A machine-learned model estimated all of the following values to approximate the stated functional; they are not calculations or measurements. Some random noise has been added.

Our ML-predicted r2SCAN estimate of the dopant segregation energy for the Li_i defect at the boundary between Si(001) and a film of RhGa (remark: an idealized interface) is -0.57 eV.
If you need the defect-defect binding energy for one Cu atom in an interstitial position in the first coordination shell of Re on the B sublattice in zinc-blende BAs (remark: all defects neutral), ML-predicted HSE06 gives about 0.7 eV.
Method: ML-predicted HSE06; property: interstitial-to-cluster binding energy; structure: an interstitial C atom trapped by a vacancy with one In on neighbouring lattice sites in germanium (remark: all defects neutral); value: about 4.38 eV.
As for an adsorbed Ag atom directly beside Sb substituting for W in monolayer WS2, the neutral complex binding energy with ML-predicted HSE06 comes out at 1.98 eV.
As for vanadium at an interstitial site at the Sb/Ge(110) interface (remark: an idealized interface), the segregation energy (energy change on moving the dopant from inside the semiconductor to its most stable interface site) with ML-predicted r2SCAN comes out at -0.7 eV.
The predicted relaxed work of separation (impurity left on the energetically preferred surface) for an overlayer of Au(111) on ζ-Fe2N-type W2C(111) with a sheet density of 6.1e14 F atoms per cm² at the buried interface (remark: this method has passed no lab check, and failed one on pairs that react), using ML-predicted r2SCAN+rVV10, is 0.9 J/m2.
The ML-predicted r2SCAN number for the segregation energy per atom (most stable interface position minus a position inside the semiconductor) of an interstitial Cl atom at the interface that SiGe(001) forms with YSn3 (remark: an idealized interface) is -4.8 eV.
The predicted neutral-pair binding energy for a single Cd atom replacing Ge as a nearest neighbour of P on the Si sublattice in SiGe, ordered as zinc blende (the real alloy is random), using ML-predicted HSE06, is 1.8 eV.
The ML-predicted r2SCAN functional places the relaxed work of separation (cost per unit area of detaching the film, with the impurity on the more favourable face) for fluorite-type CeO2(111) coated with Pt(111), with 7.9 H atoms per square nanometre at the boundary (remark: not checked against measurements) at about 0.7 J/m².
Note that the ML-predicted r2SCAN+rVV10 relaxed work of separation (cost per unit area of detaching the film, with the impurity on the more favourable face) for an interface holding 7.2 atoms of N per square nanometre between Pt(111) and orthorhombic perovskite-type LaInO3(001) (remark: this method failed a lab check: a work of adhesion's change between two substrates) is about 0.48 J/m².
For AlN with an interstitial Ti atom sitting right next to a single W interstitial, the ML-predicted HSE06 defect binding energy (pair and separate parts all uncharged, positive means bound) is 2.17 eV.
The ML-predicted r2SCAN number for the dopant segregation energy (best interface site relative to the semiconductor interior, negative if the interface is preferred) of a single Zn interstitial where Ni5Ga3 (relaxed from COD 1523251) meets Si(001) (remark: an idealized interface) is about -1.7 eV.
For an extra Ru atom between lattice sites immediately neighbouring vanadium on a host lattice site in germanium, the ML-predicted HSE06 binding energy (drop in energy from two distant neutral defects to one neutral pair) is 1.6 eV.
If ML-predicted HSE06 is used for the nearest-neighbour pair of Mg on the Si sublattice and the Nb interstitial in SiC (P63mc) (remark: all defects neutral), the resulting pairwise binding energy is 4.2 eV.
With the ML-predicted HSE06 functional, the interstitial trapping energy (energy before capture minus energy after, neutral charge states throughout) for an interstitial Cu atom attached to the dopant-decorated vacancy Te2V in Si works out to 3.1 eV.
Next is the dopant-decorated vacancy Zn4V in silicon with Li at an interstitial site attached, where ML-predicted HSE06 puts the interstitial binding energy (relative to the existing neutral cluster and a distant neutral interstitial, positive if bound) at 1.12 eV.
Using ML-predicted HSE06, we find that the pair dissociation energy (energy needed to split the neutral pair into isolated neutral defects) for β-Ga2O3 containing one W atom in an interstitial position and H at a site normally held by O as nearest neighbours is 2.7 eV.
Turning to a single C interstitial at the buried interface of Ru-covered Si(110) (remark: an idealized interface), the ML-predicted r2SCAN solute segregation energy (energy with the dopant at its preferred interface site less that with it in the semiconductor) amounts to -2.72 eV.
